Estimates from a network trained on simulations for real and hypothetical materials

Sc2Pt deposited on ZnS(001) by ML-r2SCAN meta-GGA → interfacial energy -0.92 J m⁻²
amorphous Ba50Si39Zn11 oxide by ML-r2SCAN+rVV10 (remark: a learned potential made the glass) → density 4.55 g cm⁻³
monoclinic GeFBr3 (P21/m) by ML-r2SCAN+rVV10 → ΔHf -1.12 eV atom⁻¹
tetragonal Ag3O (I4cm) by ML-r2SCAN+D4 → predicted band gap 0.00 eV
orthorhombic CuCo2Zr2 (Immm), neutral cobalt-site vacancy (V_Co), Co-rich conditions by ML-r2SCAN meta-GGA → E_f 1.30 eV
monoclinic MgTa2O10P2 (C2/m), temperature: 300 K by ML-r2SCAN+U → phonon thermal conductivity of the isotopically pure crystal 6.2 W/mK
P63/m Si3N4(11-20) on top of Pnma SrZnO2(100) by ML-r2SCAN+rVV10 with HSE06 band edges → VBO (Si3N4 relative to SrZnO2) 0.06 eV
CsLi2BrCl2 (Cmcm) by ML-r2SCAN+rVV10 (remark: without LO-TO splitting) → highest optical phonon frequency at Γ 420 cm-1
a-Mg0.46La0.43Si0.06Ti0.05O1.32 by ML-r2SCAN meta-GGA (remark: a learned potential made the glass) → formation energy E_f -3.21 eV atom⁻¹
triclinic In2Hg3Ag2S2F6 (P-1) by ML-HSEsol → predicted band gap 1.83 eV
orthorhombic InNbCs2H2F10 (Cmcm), hydrogen-site vacancy (V_H) by ML-HSE06 hybrid DFT (remark: further charges may be stable) → transition level ε(+/0) measured from the VBM 1.26 eV
MgCN2 (P63/mmc), Co on N's site by ML-HSE06 hybrid DFT (remark: further charges may be stable) → transition level ε(+/0) measured from the VBM 1.70 eV
monoclinic Rb2HVO4·2H2O (P21/c) by ML-r2SCAN meta-GGA → modulus of elasticity in shear 10.9 GPa
cubic ZnGa3 (Pm-3m) by ML-r2SCAN meta-GGA → plasma frequency 9.91 eV
La0.5Y0.5InO3/SrZrO3 on SrHfO3(001) by an ML model of a dielectric-dependent hybrid+SOC (remark: this method failed a lab check) → VBO (La0.5Y0.5InO3 relative to SrZrO3) 0.66 eV
Rh(111)–1L-MoTe2 interface by ML-r2SCAN+rVV10 with HSE06 band edges (remark: this method failed a lab check) → φBn 0.81 eV
(001)-oriented tetragonal ScSr2LiSi2 surface (P-4m2) by ML-r2SCAN meta-GGA → E_vac − E_VBM 2.23 eV
TiO2-ended cubic perovskite-type BaTiO3(001) covered by NiAl(110) by ML-r2SCAN+rVV10 (remark: this method failed a lab check) → W_sep 1.51 J m⁻²
crystalline Nb3TiN4/amorphous HfO2 interface by ML-r2SCAN meta-GGA (remark: a learned potential made the glass; this method failed a lab check) → effective work function (EWF) 3.70 eV
rhombohedral ordered Sr2CuI0.75Br0.25O2 (R-3m) by ML-r2SCAN+rVV10 (remark: without LO-TO splitting) → highest optical phonon frequency at Γ 613 cm-1
orthorhombic YHoO3 (Pnma) by ML-r2SCAN+U (remark: without LO-TO splitting) → highest optical phonon frequency at Γ 646 cm-1
MoGa2 (P6222), (0001) surface by ML-RPBE → ΔE_ads(OH) at the RPBE level -0.26 eV
monoclinic Al2Ge2O7 (C2/c), temperature: 300 K by ML-r2SCAN meta-GGA → phonon thermal conductivity of the isotopically pure crystal 11.9 W/mK
orthorhombic Mo5W (Cmmm) by ML-r2SCAN meta-GGA → plasma frequency 7.71 eV